Values estimated by a neural network (not first-principles results).

Q: What does ML-r²SCAN give for Cs2Li3La2Y3O10 (#33)?
A: The ion-clamped dielectric constant is 3.8.

Q: What does ML-r²SCANh give for Cs2TeO4 (#62)?
A: The ion-clamped dielectric constant is 2.5.

Task: estimate the ML-r²SCAN+U and HSE06 result for Rb5Pt3F14 (#66).
Answer: ion-clamped dielectric constant 2.6

Q: What does ML-r²SCANh give for GaP3N6 (#36)?
A: The ion-clamped dielectric constant is 4.3.

Task: estimate the ML-HSE result for Sr3Sc2O5Te (#123).
Answer: ion-clamped dielectric constant 4.5

Q: What does ML-HSE give for Mg4Zn3Ge2S9 (C2/m)?
A: The ion-clamped dielectric constant is 6.7.

Q: What does ML-HSE06, on the structure from r²SCAN give for Na2HfSe3 (P-1)?
A: The ion-clamped dielectric constant from the HSE06 hybrid functional is 5.8.

Q: What does ML-r²SCAN give for Cu2W3O8 (#186)?
A: The ion-clamped dielectric constant is 7.7.

Q: What does ML-r²SCAN+U and HSE06 give for TbMnO4 (I4122)?
A: The ion-clamped dielectric constant is 4.2.

Task: estimate the ML-HSE result for C11H15N3OS (R3m).
Answer: ion-clamped dielectric constant 2.7

Q: What does ML-HSE give for PbBiAuS3 (R3m)?
A: The ion-clamped dielectric constant is 10.

Q: What does ML-r²SCAN and r²SCAN+rVV10 give for BaSiSeS2 (Pnma)?
A: The ion-clamped dielectric constant is 4.9.